Formula & Space group & Method & Result \\
\hline
Ca$_{3}$Sc$_{3}$MnCo$_{6}$Au$_{2}$ & No. 156 & ML-r²SCAN & mean sound speed 2.47 km/s \\
TiSbPo4 & C2/m & ML-r2SCAN+rVV10 & hydrostatic bulk modulus 32 GPa \\
MgGa & No. 166 & ML-r2SCAN+rVV10 & absorption of a small sphere in water (400 to 700 nm) 7.47 μm²/μm³ \\
BaPdZnGe2 & I-4m2 & ML-r²SCAN & states at Fermi level 0.366 per eV per atom \\
Ag$_{2}$AsPO$_{6}$ & No. 62 & ML-r2SCAN+SOC & r2SCAN gap with the coupling 1.59 eV \\
Y7Tl7Cd4Hg8Te26 & C2/c & ML-r²SCAN & density 6.96 g/cm³ \\
Nd$_{3}$BeCrS$_{7}$ & No. 173 & ML-r²SCAN & hydrostatic bulk modulus 60 GPa \\
BaVGe$_{3}$ & No. 107 & ML-r²SCAN & interband ε2 (2 eV) 19.8 \\
ordered BeTe$_{0.8}$Se$_{0.2}$ & No. 119 & ML-r2SCAN and r2SCAN+rVV10 & reflectance below the gap 0.195 \\
Ba$_{4}$Zn$_{4}$Ga$_{8}$Au$_{3}$S & No. 44 & ML-r²SCAN & elastic constant (C66) 24.1 GPa \\
BaP$_{2}$ & No. 33 & ML-r²SCAN & largest shear d 7.6 pC/N \\
YMgPtZn & No. 216 & ML-r²SCAN & least unscreened plasma energy over polarisations 5.64 eV \\
Ir$_{3}$Sb$_{2}$ & No. 166 & ML-r²SCAN & mean sound speed 2.45 km/s \\
Nb$_{2}$Ni$_{3}$Cu & No. 194 & ML-r²SCAN & spin polarisation at Fermi level 9 % \\
Tm3ZnTe11Ru & P-42m & ML-r2SCAN+rVV10 & mean interband ε2 from 800 to 2500 nm 22.7 \\
Im-3m Li(110) on F-43m CuI(100) & - & ML-r2SCAN+rVV10 & shortest distance across 2.55 Å \\
BeSnSbP & R3m & ML-r2SCAN+rVV10 & isochoric specific heat at 298 K 0.311 J/(g K) \\
Zr$_{5}$O$_{4}$ & No. 1 & ML-r²SCAN & isochoric specific heat at 298 K 0.363 J/(g K) \\
Bi6ScV3O18 & P1 & ML-r²SCAN & hydrostatic bulk modulus 48 GPa \\
NaLi$_{2}$C$_{2}$S$_{2}$F$_{7}$ & No. 8 & ML-r2SCAN+rVV10 & net moment 0.000 μB per atom \\
CdAs$_{2}$ & No. 33 & ML-r2SCAN shifted to the HSE06 gap & refractive index at 589 nm (along c) 4.04 \\
Si$_{3}$P$_{4}$ & No. 215 & ML-r2SCAN+rVV10 and r2SCAN & largest longitudinal e 0.25 C/m² \\
Zr$_{6}$Sn$_{2}$P & No. 189 & ML-r²SCAN & states at Fermi level with spin-orbit coupling 0.347 per eV per atom \\
Tm$_{4}$Co$_{3}$Zn & No. 123 & ML-r²SCAN & transverse sound speed 2.26 km/s \\